{"formula": "MnRu/a-ZrO2 gate stack, with 2 interfacial O atoms per nm²", "xc": "ML-r²SCAN", "remark": "a learned potential made the glass; this method failed a lab check", "effective work function [eV]": 4.48}
{"formula": "Ir3Mg/a-HfO2 gate stack, with 2 interfacial O atoms per nm²", "xc": "ML-r²SCAN", "remark": "a learned potential made the glass; this method failed a lab check", "effective work function [eV]": 4.43}
{"formula": "AgMo/a-HfSiO4 gate stack", "xc": "ML-r²SCAN", "remark": "a learned potential made the glass; this method failed a lab check", "effective work function [eV]": 4.05}
{"formula": "largely disordered Zn3Ca/a-HfO2 gate stack", "xc": "ML-r²SCAN", "remark": "a learned potential made the glass; this method failed a lab check", "effective work function [eV]": 3.39}
{"formula": "TaTi on amorphous HfO2 with 2 O/nm² between them", "xc": "ML-r²SCAN", "remark": "a learned potential made the glass; this method failed a lab check", "effective work function [eV]": 3.70}
{"formula": "crystalline Mo3NiC4/a-HfSiO4 gate stack, with 4.5 interfacial O atoms per nm²", "xc": "ML-r²SCAN", "remark": "a learned potential made the glass; this method failed a lab check", "effective work function [eV]": 4.64}
{"formula": "largely disordered Ca3Ba/a-Al2O3 gate stack", "xc": "ML-r²SCAN", "remark": "a learned potential made the glass; this method failed a lab check", "effective work function [eV]": 3.15}
{"formula": "largely disordered BeAu/a-ZrO2 gate stack", "xc": "ML-r²SCAN", "remark": "a learned potential made the glass; this method failed a lab check", "effective work function [eV]": 3.90}
{"formula": "Hf/a-HfSiO4 gate stack", "xc": "ML-r²SCAN", "remark": "a learned potential made the glass; this method failed a lab check", "effective work function [eV]": 3.89}
{"formula": "ReSi on amorphous Al2O3", "xc": "ML-r²SCAN", "remark": "a learned potential made the glass; this method failed a lab check", "effective work function [eV]": 4.12}
{"formula": "Rh3Pd/a-HfSiO4 gate stack", "xc": "ML-r²SCAN", "remark": "a learned potential made the glass; this method failed a lab check", "effective work function [eV]": 4.99}
{"formula": "crystalline MoTc/a-Al2O3 gate stack", "xc": "ML-r²SCAN", "remark": "a learned potential made the glass; this method failed a lab check", "effective work function [eV]": 4.34}